# Learned estimates of DFT results for possibly hypothetical materials (not first-principles results)

ML-r2SCAN+rVV10 predicts that the monolayer HfS2/ZrTe2 interface has a work per unit area to rigidly separate the interface of 0.23 J m-2. ML-r2SCAN gives In3Cu2RhSe6I2 in Cm a mh of 1.07 m_0. ML-r2SCAN gives cubic tin(II) tungstate(100) surface (from the bulk band edges) an ionization potential (IP) of 7.15 eV. ML-r2SCAN+rVV10 predicts that K3MgZrNbO11 in Imm2 has an electron effective mass of 2.10 m_0.